Surrogate-model predictions

Compound & Symmetry & System & Functional & Result \\
\hline
wurtzite GaN & - & Cd replacing a Ga atom paired with substitutional Hf on the Ga sublattice & estimated HSE06 & binding energy (positive if they attract) (Fermi level at mid-gap) 0.56 eV \\
hexagonal La2O3 & - & Sc on La's site next to Sc on La's site & ML-HSE06 & association energy for Sc_La(0) + Sc_La(0) → Sc_La–Sc_La(0) 0.18 eV \\
monoclinic HfO2 & - & complex of a nitrogen atom occupying an oxygen site and a N_i interstitial & ML-HSE06 & neutral-state association energy 2.47 eV \\
Si-I & - & Pt_Si substitutional defect and a single Si interstitial side by side & estimated HSE06 & fixed-charge binding energy for Pt_Si(0) + Si_i(+1) → Pt_Si–Si_i(+1) 2.32 eV \\
β-Ga2O3 & - & Be substituting for Ga next to interstitial C & estimated HSE06 & neutral complex dissociation energy 3.44 eV \\
MgO & Fm-3m & nearest-neighbor pair of a Ni atom at an interstitial site and an Y_Mg substitution & estimated HSE06 & equilibrium binding energy at mid-gap -0.46 eV \\
bulk 2H-WSe2 & - & S on Se's site next to interstitial Li & ML-predicted HSE06 & charge-neutral pair binding energy -0.03 eV \\
ZB GaAs & - & S at a site normally held by As directly beside the Y-on-Ga substitution & ML-estimated HSE06 & equilibrium binding energy at mid-gap 0.33 eV \\
α-quartz SiO2 & - & single Zn atom replacing Si in the first coordination shell of Al on the Si sublattice & ML-predicted HSE06 & charge-conserving binding energy for Al_Si(-1) + Zn_Si(-2) → Al_Si–Zn_Si(-3) -2.07 eV \\
c-BN & - & first-neighbour pair formed by C occupying one N site and substitutional Ca on the B site & surrogate HSE06 & binding energy associated with C_N(0) + Ca_B(+1) → C_N–Ca_B(+1) 1.75 eV \\
CuAu-I ordered InGaAs2 & P-4m2 & S on As's site next to interstitial vanadium (V, which isn't a vacancy), an ordered alloy & estimated HSE06 & binding energy (energy cost of separating the pair) for (S_As–vanadium_i)^{0} formed from S_As^{+1} + vanadium_i^{+1} + 2 e⁻ 0.12 eV \\
rhombohedral LaAlO3 & - & first-neighbour pair formed by Zr occupying one La site and Ca at a site normally held by Al & ML-HSE06 & complex binding energy, Ca_Al(0) + Zr_La(+1) → Ca_Al–Zr_La(+1) 0.54 eV \\
zinc-blende ZnSe & - & complex of In substituting for Zn and a Se vacancy & surrogate HSE06 & binding energy for all-neutral constituents 0.8 eV \\
cubic Y2O3 & Ia-3 & nearest-neighbor pair of a tellurium atom occupying an oxygen site and magnesium at an yttrium site & ML-HSE06 & complex binding energy for total charge -1 1.03 eV \\
baddeleyite (ZrO2) & - & nearest-neighbour pair of the W-on-Zr substitution and the N_O substitutional defect & ML-estimated HSE06 & charge-conserving binding energy for N_O(+4) + W_Zr(+2) → N_O–W_Zr(+6) -1.2 eV \\
wurtzite BeO & P63mc & boron in place of one beryllium atom paired with indium replacing a beryllium atom & estimated HSE06 & binding energy for E_F pinned at the valence band's top -0.5 eV \\
beta-Si3N4 & - & V_Si-Na_i pair & ML-predicted HSE06 & complex binding energy, v_Si(-4) + Na_i(+1) → v_Si–Na_i(-3) 4.87 eV \\
2H-MoS2 & P63/mmc & La on Mo's site next to interstitial Na & surrogate HSE06 & binding energy for all-neutral constituents 1.69 eV \\
cubic BAs & F-43m & La atom occupying a B site beside C replacing a B atom & ML-predicted HSE06 & binding energy (positive if they attract) (C_B(+1) + La_B(0) → C_B–La_B(+1)) 0.48 eV \\
4H-silicon carbide & P6$_{3}$mc & complex formed by vanadium at an interstitial site and Sc incorporated on the Si sublattice & ML-HSE06 & association energy (positive = bound) for neutral defects 3.01 eV \\
anatase (TiO2) & - & In_Ti-V_Ti complex & ML-HSE06 & binding energy, neutral complex from neutral partners 0.55 eV \\
quartz-type GeO2 & - & nearest-neighbour configuration of the Mg-on-Ge substitution and B at a site normally held by Ge & ML-HSE06 & charge-neutral pair binding energy 1.61 eV \\
zinc-blende GaSb & F-43m & Cu occupying one Ga site with Sr occupying one Ga site as its nearest neighbour & ML-predicted HSE06 & binding energy in the neutral charge state 0.29 eV \\
zinc-blende GaP & F-43m & Mg on Ga's site next to interstitial C & surrogate HSE06 & binding energy (positive if they attract) (Mg_Ga(-1) + C_i(+2) → Mg_Ga–C_i(+1)) 1.28 eV \\